Surrogate-model predictions

estimated HSE06 run on argutite (GeO2), V_Ge-Li_i complex finished: binding energy when E_F lies at the valence band's top = 1.51 eV
ML-estimated HSE06 run on SiO2 in P3221, +3 state of the interstitial P atom, α-quartz finished: migration barrier = 1.21 eV
ML-predicted HSE06 run on beta-Ga2O3, interstitial F next to interstitial O finished: energy gain upon F_i(+1) + O_i(+1) → F_i–O_i(+2) = 0.26 eV
surrogate HSE06 run on zinc-blende CdTe in F-43m, single In atom replacing Cd immediately neighbouring substitutional Mo on the Cd site finished: binding energy at E_F = the conduction band's bottom = 0.09 eV
surrogate HSE06 run on bulk 2H-MoS2, Re_Mo substitution beside a Lu_Mo substitution finished: binding energy of the pair in charge state -1 = 0.03 eV
estimated HSE06 run on sapphire (Al2O3), C on Al's site next to Mo on Al's site (remark: shallow levels aren't counted) finished: transition level for -2/-3 relative to the VBM = 5.97 eV
ML-estimated HSE06 run on BeO, W_Be + V_Be complex in charge state -2, wurtzite finished: long-range migration barrier = 2.63 eV
surrogate HSE06 run on bulk 2H-WS2, complex of substitutional Mg on the W sublattice and an extra, interstitial Ni atom finished: fixed-charge binding energy (q = -2) = 1.31 eV
ML-HSE06 run on diamond cubic Si, complex of silver replacing a silicon atom and a Cl_i interstitial (remark: shallow levels aren't counted) finished: ε(+1/0) − E_V = 0.38 eV
ML-predicted r2SCAN run on HfO2, Co_int carrying total charge +2, polar orthorhombic finished: rate-limiting migration barrier = 2.68 eV
ML-estimated HSE06 run on diamond, interstitial H next to interstitial K (remark: shallow levels aren't counted) finished: E(+2/+1) − E_VBM = 0.53 eV
ML-estimated HSE06 run on bixbyite In2O3, As_In-F_i pair finished: binding energy of the +1 complex = 1.03 eV
surrogate HSE06 run on 4H-SiC, Zr_Si substitutional defect next to substitutional Cl on the C site finished: binding energy for Cl_C(-1) + Zr_Si(-1) → Cl_C–Zr_Si(-2) = 1.25 eV
estimated HSE06 run on HfSiO4 in I41/amd, W on Si's site next to Y on Hf's site (remark: shallow levels aren't counted) finished: -3/-4 ionization level above the VBM = 7.17 eV
surrogate HSE06 run on cubic BN, interstitial Cr adjacent to the O interstitial finished: complex binding energy, Cr_i(0) + O_i(0) → Cr_i–O_i(0) = 2.69 eV
surrogate HSE06 run on β-Si3N4, Ti on the Si site beside a P atom occupying a N site finished: stabilization energy of the pair in P_N(+2) + Ti_Si(0) → P_N–Ti_Si(+2) = 0.88 eV